ML-HSE06 predicts that a (121) slab of Zn2SiTe4 in Pnma, orthorhombic (from the bulk band edges) has a VBM depth below vacuum of 5.68 eV.